Surrogate-model predictions

Within estimated r2SCAN+rVV10, hexagonal Ta$_3$AlC$_2$(0001) on top of tetragonal Nb$_3$Si$_2$(110) is found to have a work of separation (WoS) of 4.69 J/m2.
Within estimated r2SCAN+rVV10, rhombohedral KSmS$_2$(0001) on top of orthorhombic CaSO$_4$(001) is found to have a work of separation (WoS) of 0.23 J/m2.
Within estimated r2SCAN+rVV10, the Os(0001)/BN(0001) (layered boron nitride structure) interface (remark: this method failed its lab check) is found to have an interfacial cleavage energy of 0.5 J/m2.
Pnma TiB(101) on Pnma TiSi(001) was studied in estimated r2SCAN+rVV10, where its work of separation (WoS) equals 3.33 J/m2.
Within estimated r2SCAN+rVV10, C40 NbGe$_2$(10-11) on top of tetragonal Mo$_5$Si$_3$(101) is found to have a work of separation (WoS) of 3.24 J/m2.
Within estimated r2SCAN+rVV10, hexagonal Sc$_2$O$_2$S(0001) on top of orthorhombic RuSb$_2$(010) is found to have a work of separation (WoS) of 0.35 J/m2.
Within estimated r2SCAN+rVV10, fcc Co(111) on top of orthorhombic Fe$_3$C(010) is found to have a work of separation (WoS) of 5.21 J/m2.
cubic Ta$_3$Al$_2$C(100) on top of hexagonal Pt$_2$Ge(10-10) was studied in estimated r2SCAN+rVV10, where its work of separation (WoS) equals 4.68 J/m2.